Compound & Symmetry & Theory & Optical reflectivity R at 650 nm [%] \\
\hline
cubic CaAu$_{5}$ & F$\bar{4}$3m & ML-r²SCAN & 62.4 \\
V2Ni12Sb7 & P-6 & ML-r²SCAN & 54.0 \\
tetragonal Sr$_{4}$HfZn$_{5}$ & P4/mmm & ML-r²SCAN & 56.4 \\
ScNiRuZn & I-4m2 & ML-r²SCAN & 58.8 \\
tetragonal Sr$_{2}$ZnPt$_{4}$Sb$_{3}$ & P$\bar{4}$m2 & ML-r²SCAN & 52.6 \\
trigonal Y$_{2}$Zn$_{6}$Sn & P$\bar{3}$m1 & ML-r²SCAN & 60.7 \\
cubic Ac$_{2}$NiGa & Fm$\bar{3}$m & ML-r²SCAN & 55.1 \\
cubic Sr$_{5}$MgIn$_{3}$Ga$_{3}$Ni & Pm$\bar{3}$m & ML-r²SCAN & 62.6 \\
tetragonal La$_{14}$YSn & P4/mmm & ML-r²SCAN & 70.5 \\
orthorhombic Ir$_{3}$CrMn$_{4}$ & Pmmm & ML-r²SCAN & 56.2 \\
rhombohedral Ta$_{3}$Al$_{20}$Hg$_{3}$W & R3m & ML-r²SCAN & 58.4 \\
cubic K$_{2}$Y$_{2}$Rh$_{3}$ & I2$_{1}$3 & ML-r²SCAN & 48.3 \\